Properties predicted by machine learning for known or invented materials (not calculations).

PbZrO3/SrZr0.25Ti0.75O3 on BaZr0.25Ti0.75O3(001) by an ML model of a dielectric-dependent hybrid+SOC (remark: this method failed a lab check) -> hole barrier from the first layer into the second 0.74 eV
junction between β-Al1.25In0.25Ga0.5O3 and β-Al0.5In0.25Ga1.25O3 (substrate: β-Al0.75Ga1.25O3(001)) by an ML model of a dielectric-dependent hybrid+SOC (remark: this method failed a lab check) -> hole barrier from the first layer into the second -0.28 eV